Machine-learning estimates, not calculations

We ran ML-r²SCAN+rVV10 on antiperovskite Ti<sub>3</sub>AlN(100) grown on orthorhombic CaCl<sub>2</sub>(100) (remark: this method failed a lab check: work of separation) and found that its work of interfacial separation is 0.62 J m⁻².
We ran ML-r²SCAN+rVV10 on cubic Pd<sub>13</sub>Te<sub>3</sub>(100) grown on fcc Th(100) and found that its work of interfacial separation is 4.15 J m⁻².
When an Ir(111)/Al-terminated Nb<sub>2</sub>AlC(0001) stack is calculated with ML-r²SCAN+rVV10 (remark: this method has passed no lab check, and failed one on pairs that react), the work of separation (WoS) is 5.15 J m⁻².
We ran ML-r²SCAN+rVV10 on monoclinic SrBi<sub>2</sub>O<sub>4</sub>(100) grown on cubic CsPbBr<sub>3</sub>(110) and found that its work of interfacial separation is 0.22 J m⁻².